| Crystal | Theory | Remark | Formation energy [eV/atom] |
|---|---|---|---|
| amorphous tin indium gallium zinc oxide (In/(Sn+In+Ga+Zn) = 0.13, Ga/(Sn+In+Ga+Zn) = 0.07, Zn/(Sn+In+Ga+Zn) = 0.04) | ML-r2SCAN+rVV10 | a learned potential made the glass | -1.75 |
| amorphous boron silicon oxide (Si/(B+Si) = 0.2) | ML-r2SCAN+rVV10 | a learned potential made the glass | -2.63 |
| amorphous Hf67B20Al13 oxide | ML-r2SCAN+rVV10 | a learned potential made the glass | -3.46 |
| a-Ge–Sb–Te (25 at.% Ge, 8 at.% Sb and 67 at.% Te) | ML-r2SCAN+rVV10 | a learned potential made the glass | 0.06 |
| a-SiBZrON (23.3 at.% Si, 8.2 at.% B, 4.3 at.% Zr, 57.8 at.% O and 6.4 at.% N) | ML-r2SCAN+rVV10 | a learned potential made the glass | -2.72 |
| amorphous Nb62Ta18N10B10 oxynitride with 28% N | ML-r2SCAN+rVV10 | a learned potential made the glass | -2.33 |
| amorphous indium magnesium gallium tin oxide (Mg/(In+Mg+Ga+Sn) = 0.3, Ga/(In+Mg+Ga+Sn) = 0.18, Sn/(In+Mg+Ga+Sn) = 0.15) | ML-r2SCAN+rVV10 | a learned potential made the glass | -2.09 |
| amorphous Al40Ta25La20Hf15 oxide | ML-r2SCAN+rVV10 | a learned potential made the glass | -3.38 |
| a-Al–Si–Te–Se (11 at.% Al, 12 at.% Si, 55 at.% Te and 22 at.% Se) | ML-r2SCAN+rVV10 | a learned potential made the glass | -0.18 |
| amorphous aluminum hafnium tellurium niobium oxide (Hf/(Al+Hf+Te+Nb) = 0.25, Te/(Al+Hf+Te+Nb) = 0.09, Nb/(Al+Hf+Te+Nb) = 0.08) | ML-r2SCAN+rVV10 | a learned potential made the glass | -3.14 |
| amorphous Zr41Ta29La21Nb9 oxide | ML-r2SCAN+rVV10 | a learned potential made the glass | -3.45 |
| amorphous hafnium lutetium oxide (Lu/(Hf+Lu) = 0.11) | ML-r2SCAN+rVV10 | a learned potential made the glass | -3.74 |
| amorphous indium zinc germanium magnesium oxide (Zn/(In+Zn+Ge+Mg) = 0.26, Ge/(In+Zn+Ge+Mg) = 0.12, Mg/(In+Zn+Ge+Mg) = 0.09) | ML-r2SCAN+rVV10 | a learned potential made the glass | -1.81 |
| amorphous Hf59Nb22Zr19 oxide | ML-r2SCAN+rVV10 | a learned potential made the glass | -3.51 |
| a-As–Se (65 at.% As and 35 at.% Se) | ML-r2SCAN+rVV10 | a learned potential made the glass | 0.04 |
| amorphous lanthanum calcium oxide (Ca/(La+Ca) = 0.27) | ML-r2SCAN+rVV10 | a learned potential made the glass | -3.48 |
| a-Ge–Te–S (47 at.% Ge, 26 at.% Te and 27 at.% S) | ML-r2SCAN+rVV10 | a learned potential made the glass | -0.06 |
| Fe–Co–Zr–B amorphous alloy (49 at.% Fe, 27 at.% Co, 14 at.% Zr and 10 at.% B) | ML-r2SCAN | a learned potential made the glass | -0.01 |
| amorphous barium scandium silicon calcium oxide (Sc/(Ba+Sc+Si+Ca) = 0.21, Si/(Ba+Sc+Si+Ca) = 0.12, Ca/(Ba+Sc+Si+Ca) = 0.08) | ML-r2SCAN+rVV10 | a learned potential made the glass | -3.24 |
| amorphous zirconium aluminum lanthanum silicon oxide (Al/(Zr+Al+La+Si) = 0.25, La/(Zr+Al+La+Si) = 0.2, Si/(Zr+Al+La+Si) = 0.07) | ML-r2SCAN+rVV10 | a learned potential made the glass | -3.56 |
| a-SiAlBON (27.9 at.% Si, 6.4 at.% Al, 3.4 at.% B, 46.1 at.% O and 16.2 at.% N) | ML-r2SCAN+rVV10 | a learned potential made the glass | -2.38 |
| amorphous Sn37Ba35In28 oxide | ML-r2SCAN+rVV10 | a learned potential made the glass | -2.13 |
| a-HfAlON (34 at.% Hf, 4.2 at.% Al, 37.1 at.% O and 24.7 at.% N) | ML-r2SCAN+rVV10 | a learned potential made the glass | -2.84 |
| amorphous titanium aluminum germanium oxide (Al/(Ti+Al+Ge) = 0.2, Ge/(Ti+Al+Ge) = 0.04) | ML-r2SCAN+rVV10 | a learned potential made the glass | -3.22 |